# A fitted model's guesses for real and hypothetical materials

[ML-r2SCAN meta-GGA] VCr₄GaB₅ (P3̄m1) (remark: without LO-TO splitting): ω_max(Γ) = 831 cm-1
[ML-r²SCAN+rVV10 with HSE06 band edges] cubic HfN(100) contact to cubic RbCaF₃(110), coincidence cell 2 (remark: this method failed a lab check): electron Schottky barrier = 1.08 eV
[ML-r²SCAN+rVV10] K₂CdCl₃F (Immm): hole mass = 1.81 m0
[an ML model of the study of a defect (r²SCAN, against HSE06's band edges)] Cu₂ZnSiTe₃S (Cm), Bi substituting for Si (Bi_Si) (remark: further charges may be stable): ΔEf of the defect at midgap under optimal growth conditions for its formation = 1.26 eV
[ML-HSE06 with spin–orbit coupling] interface of Ge₀.₂₅Si₀.₇₅ with Si (substrate: Si₀.₄₀₆₂₅Ge₀.₅₉₃₇₅(001)) (remark: this method failed a lab check): band offset VBM(first layer) − VBM(second layer) = 0.12 eV
[ML-r²SCAN with HSE06 band edges] SiGe(001) contacted by TiPdGe (remark: this method failed a lab check): electron Schottky barrier = 0.62 eV
[ML-r2SCAN meta-GGA] Ba₉Sr₄In₆ (R3m): rigidity modulus = 9.3 GPa
[ML-r2SCAN meta-GGA] Co2Te3 (R-3c): rigidity modulus = 49 GPa